compound  symmetry  method  reflectance (λ = 633 nm) [%]
BaMg10In2  Fmmm  ML-DFT (r2SCAN)  79.7
Pd2CoIn  F-43m  ML-DFT (r2SCAN)  62.0
BaMgRh  P4/nmm  ML-DFT (r2SCAN)  53.0
Pt2MnIn  Fm-3m  ML-DFT (r2SCAN)  54.5